Approximate values: calculated results with some random noise added.

Applied to MoS2 on MgPSe3, approximate r²SCAN+rVV10 with HSE06 band edges gives the conduction band offset (MoS₂ relative to MgPSe₃) as about -0.6 eV.
Applied to HfNBr on phosphorene, approximate r²SCAN+rVV10 with HSE06 band edges gives the conduction band offset (HfNBr relative to phosphorene) as about 0.0 eV.
When an In2Se3-tet/PtSSe van der Waals heterostructure is treated with approximate r²SCAN+rVV10 with HSE06 band edges, the conduction band offset (In₂Se₃-tet relative to PtSSe) is 0.5 eV.
Approximate r²SCAN+rVV10 with HSE06 band edges predicts the conduction band offset (PtSeTe relative to WSeS) for a PtSeTe/WSeS van der Waals heterostructure to be 0.26 eV.
Result for a WSi₂N₄/MoₓW₁₋ₓSe₂ (x = 0.5) van der Waals heterostructure, approximate r²SCAN+rVV10 with HSE06 band edges level, conduction band offset (WSi₂N₄ relative to Mo₀.₅W₀.₅Se₂): 1.1 eV.
Using approximate r²SCAN+rVV10 with HSE06 band edges, we find that the conduction band offset (HfS₂ relative to PdSe₂) for HfS2 on PdSe2 is about -1.3 eV.
Density functional theory with approximate r²SCAN+rVV10 with HSE06 band edges puts the conduction band offset (WSSe relative to Mo₀.₇₅W₀.₂₅Te₂) for a WSSe/MoₓW₁₋ₓTe₂ (x = 0.75) van der Waals heterostructure at 0.72 eV.
Approximate r²SCAN+rVV10 with HSE06 band edges predicts the conduction band offset (PtTeSe relative to HfS₂) for a PtTeSe/HfS₂ van der Waals heterostructure to be 0.25 eV.
The table lists the approximate r²SCAN+rVV10 with HSE06 band edges conduction band offset (LaOCl relative to CdBr₂) for LaOCl on CdBr2 as 1.4 eV.
Checked the approximate r²SCAN+rVV10 with HSE06 band edges conduction band offset (MoTe₂ relative to In₂Se₃-tet) for a MoTe₂/In2Se3-tet van der Waals heterostructure and got 0.40 eV.
For a SrFI/Bi₂Te₃ van der Waals heterostructure, we find the approximate r²SCAN+rVV10 with HSE06 band edges conduction band offset (SrFI relative to Bi₂Te₃) to be about 3.22 eV.
Evaluating the conduction band offset (antimonene relative to ZrNBr) for an antimonene/ZrNBr van der Waals heterostructure with approximate r²SCAN+rVV10 with HSE06 band edges gives 0.9 eV.
The approximate r²SCAN+rVV10 with HSE06 band edges number for the conduction band offset (MgI₂ relative to TiNBr) of a MgI₂/TiNBr van der Waals heterostructure is about 2.77 eV.
Going by approximate r²SCAN+rVV10 with HSE06 band edges, the conduction band offset (PbBi₂Te₄ relative to HfS₃) for a PbBi₂Te₄/HfS₃ van der Waals heterostructure should be about -0.40 eV.
The conduction band offset (Mo₀.₇₅W₀.₂₅S₂ relative to ZrS₂) obtained with approximate r²SCAN+rVV10 with HSE06 band edges for a MoₓW₁₋ₓS₂ (x = 0.75)/ZrS₂ van der Waals heterostructure is about 0.65 eV.
If you need the conduction band offset (HfSe₃ relative to HfSe₂) for a HfSe₃/HfSe₂ van der Waals heterostructure, approximate r²SCAN+rVV10 with HSE06 band edges gives about -0.24 eV.
